# Machine-learning estimates for real and hypothetical materials

* monoclinic Ge2 S12 Si1 Sn3(11-1) slab [C2/c, no. 15], from the bulk band edges: ML-DFT-r2SCAN valence band maximum below the vacuum level 6.47 eV
* tetragonal Dy1 Rb1 Te4(101) slab [P4/nbm, no. 125], from the bulk band edges: ML-DFT-HSE06 (remark: 4f levels left out) valence band maximum below the vacuum level 4.06 eV
* monoclinic Cd2 Ge3 O8(102) slab [P21, no. 4], from the bulk band edges: ML-DFT-r2SCAN valence band maximum below the vacuum level 7.68 eV
* monoclinic B1 K3 S3(001) slab [C2/c, no. 15], from the bulk band edges: ML-DFT-HSE06 valence band maximum below the vacuum level 4.27 eV
* TlOCN [Ima2], (001) surface, from the bulk band edges: ML-DFT-HSE06 valence band maximum below the vacuum level 6.05 eV
* cubic Ba1 Lu2 O4(331) slab [Fd-3m, no. 227], from the bulk band edges: ML-DFT-HSE06 valence band maximum below the vacuum level 4.50 eV
* tetragonal Be1 Cd1 S2(110) slab [I-42d, no. 122], from the bulk band edges: ML-DFT-r2SCAN valence band maximum below the vacuum level 6.36 eV
* orthorhombic B1 Cr1 Mg1 O4(201) slab [Pnma, no. 62], from the bulk band edges: ML-r2SCAN+U valence band maximum below the vacuum level 6.53 eV
* cubic Na3 Se4 Ta1(100) slab [I-43m, no. 217], from the bulk band edges: ML-DFT-HSE06 valence band maximum below the vacuum level 6.22 eV
* tetragonal Ge1 Hg1 Se4 Tl2(110) slab [I-42m, no. 121], from the bulk band edges: ML-DFT-HSE06 valence band maximum below the vacuum level 4.57 eV
* Ba2HfO4 [I4/mmm], (110) surface, from the bulk band edges: ML-DFT-r2SCAN valence band maximum below the vacuum level 5.56 eV
* NaH [Fm-3m], (100) surface, from the bulk band edges: ML-DFT-r2SCAN valence band maximum below the vacuum level 4.64 eV
* orthorhombic Ba1 O3 Pd1(111) slab [C2221, no. 20], from the bulk band edges: ML-DFT-HSE06 valence band maximum below the vacuum level 6.14 eV
* AgSbS2 [Pnma], (010) surface, from the bulk band edges: ML-DFT-HSE06 valence band maximum below the vacuum level 5.96 eV
* Na2Zn(ClO3)4 [P21/c], (100) surface, from the bulk band edges: ML-DFT-r2SCAN valence band maximum below the vacuum level 7.73 eV
* AgMgPO4 [P-1], (010) surface, from the bulk band edges: ML-DFT-r2SCAN valence band maximum below the vacuum level 6.34 eV
* FeInO3 [Pna21], (100) surface, from the bulk band edges: ML-DFT-HSE06 valence band maximum below the vacuum level 7.33 eV
* tetragonal As2 Ba1 Mn2(114) slab [I4/mmm, no. 139], from the bulk band edges: ML-DFT-HSE06 valence band maximum below the vacuum level 3.81 eV
* trigonal Be2 N4 Sr1 W1(0001) slab [P31c, no. 159], from the bulk band edges: ML-DFT-r2SCAN valence band maximum below the vacuum level 3.49 eV
* orthorhombic Pb1 Se1(010) slab [Cmcm, no. 63], from the bulk band edges: ML-r2SCAN+rVV10 valence band maximum below the vacuum level 4.52 eV
* FrTi2Br7 [Pbcm], (100) surface, from the bulk band edges: ML-r2SCAN+U valence band maximum below the vacuum level 5.74 eV
* orthorhombic Ag2 Hg1 S4 Sn1(010) slab [Pmn21, no. 31], from the bulk band edges: ML-r2SCAN+rVV10 valence band maximum below the vacuum level 5.63 eV
* Bi2MnTe4 [R3m], (01-12) surface, from the bulk band edges: ML-DFT-r2SCAN valence band maximum below the vacuum level 4.90 eV
* orthorhombic Al3 F1 O4(001) slab [Cmcm, no. 63], from the bulk band edges: ML-DFT-HSE06 valence band maximum below the vacuum level 9.96 eV